| Formula | Theory | Remark | Work of interfacial separation per unit area [J m⁻²] |
|---|---|---|---|
| Pb(111) on SrHfO3(001) (orthorhombic perovskite structure) | ML-r2SCAN+rVV10 | this method failed a lab check | 0.59 |
| CoAl(110)/Ga2O3(01−12) (corundum structure) | ML-r2SCAN+rVV10 | this method failed a lab check | 1.86 |
| Sb(0001) on Sr-ended SrZrO3(010) (orthorhombic perovskite structure) | ML-r2SCAN+rVV10 | this method failed a lab check | 0.35 |
| Pt3Sn(111)/TiSi2(010) (C54 structure) | ML-r2SCAN+rVV10 | this method failed a lab check | 3.42 |
| TiN(001)/V-terminated SrVO3(001) (cubic perovskite type) | ML-r2SCAN+rVV10 | this method failed a lab check | 2.07 |
| Na(110)/YF3(111) (β-YF3 type) | ML-r2SCAN+rVV10 | this method failed a lab check | 0.47 |
| Cr(110)/Sn-terminated SrSnO3(010) (orthorhombic perovskite type) | ML-r2SCAN+rVV10 | this method failed a lab check | 3.05 |
| Co(0001) on HfO2(101) (tetragonal zirconia structure) | ML-r2SCAN+rVV10 | this method failed a lab check | 1.33 |
| K(110) on Hf-ended SrHfO3(010) (orthorhombic perovskite structure) | ML-r2SCAN+rVV10 | this method failed a lab check | 0.71 |
| In(101)/GeO2(101) (rutile structure) | ML-r2SCAN+rVV10 | this method failed a lab check | 1.05 |
| RuAl(110) on SnO2(100) (rutile structure) | ML-r2SCAN+rVV10 | this method failed a lab check | 2.40 |
| Pt(001)/Si-terminated Mo3Si(110) (A15 type) | ML-r2SCAN+rVV10 | this method failed a lab check | 4.72 |
| NiAl(110)/ZrSiO4(101) (zircon type) | ML-r2SCAN+rVV10 | this method failed a lab check | 1.28 |
| Fe(110)/B-terminated VB2(0001) (aluminium diboride type) | ML-r2SCAN+rVV10 | this method failed a lab check | 5.05 |
| AgMg(110)/Sr-terminated SrHfO3(010) (orthorhombic perovskite type) | ML-r2SCAN+rVV10 | this method failed a lab check | 0.85 |
| Pt(111)/WO2(100) (tugarinovite type) | ML-r2SCAN+rVV10 | this method failed a lab check | 2.09 |